Source of all values: a machine-learned model estimating the named method's output, not calculations or measurements. Some random noise has been added.

Next is Pt at an interstitial site sitting between the Cr3Si (A15) film and the Si(110) surface (remark: an idealized interface), where ML-predicted r2SCAN puts the interface segregation energy (referenced to the dopant inside the semiconductor, negative if the best interface site attracts it) at -2.0 eV.
The ML-predicted r2SCAN prediction for the work of separation (relaxed, with the impurity staying on whichever surface gives the lower energy) of Ir(001) in contact with baddeleyite-type ZrO2(-111) across an interface containing 6.8 atoms of N per square nanometre (remark: not checked against measurements) is about 0.62 J/m2.
For a single Ta atom replacing Si in the first coordination shell of Te substituting for O in hafnon, HfSiO4, ML-predicted HSE06 gives the pair binding strength (energy by which the neutral pair lies below its separate neutral constituents) as 0.5 eV.
Next is the Ru interstitial and substitutional Sr on the Ti site side by side in anatase TiO2 (remark: all defects neutral), where ML-predicted HSE06 puts the binding energy at 4.17 eV.
Applied to an interstitial Zn atom next to one B atom in an interstitial position in litharge-type SnO (remark: all defects neutral), ML-predicted HSE06 gives the defect-pair binding energy as about 0.7 eV.
For the interfacial segregation energy for Sb occupying one Ge site in the interfacial region of Hf5Si3 (Mn5Si3 type)/Ge(110) (remark: an idealized interface), the ML-predicted r2SCAN value is -1.5 eV.
When an extra Na atom between lattice sites sitting between the Hf5Si3 film and the Si(111) surface (remark: an idealized interface) is treated with ML-predicted r2SCAN, the segregation energy per dopant atom is -0.7 eV.
According to ML-predicted r2SCAN, the relaxed work of separation (cost per unit area of detaching the film, with the impurity on the more favourable face) for a film of Y(0001) on HfO2(210) (polar orthorhombic hafnia structure) with 9.6e14 H atoms per square centimetre at the interface (remark: not checked against measurements) equals about 2.2 J/m².
Evaluating the energy of segregation (dopant at the optimal interface site minus dopant in the semiconductor) for an extra Sc atom between lattice sites at the buried interface of HfW2-covered Si(110) (remark: an idealized interface) with ML-predicted r2SCAN gives -1.33 eV.
ML-predicted HSE06 | the nearest-neighbour pair of Cl at an interstitial site and the Hf-on-Si substitution in silicon | neutral-pair binding energy (positive when the pair is more stable than its separate neutral parts) | 2.6 eV
With exchange and correlation described by ML-predicted r2SCAN, the separation energy per unit area (after relaxation, impurity kept on the side that minimizes the energy) for a film of Pd(111) on BaO-ended cubic perovskite-type BaSnO3(001) with S at 1/2 monolayer coverage at the interface (remark: not checked against measurements) is 0.47 J/m2.
Our ML-predicted r2SCAN estimate of the segregation energy (best interface site versus semiconductor bulk, negative values favour pile-up) for the Zr interstitial at the interface between PtSi (MnP type) and SiGe(110) (remark: an idealized interface) is -2.3 eV.
The ML-predicted r2SCAN+rVV10 number for the relaxed work of adhesion of BaO-ended BaZrO3(001) (cubic perovskite structure) coated with Sr(001), with an amount of C equivalent to 1.81 ML at the boundary (remark: this method failed a lab check: a work of adhesion's change between two substrates) is 0.8 J/m².
The work of separation after relaxation that ML-predicted r2SCAN assigns to an interface holding F at 3/4 monolayer coverage between Ba(110) and LaB6(111) (calcium hexaboride structure) (remark: not checked against measurements) is 1.3 J/m2.
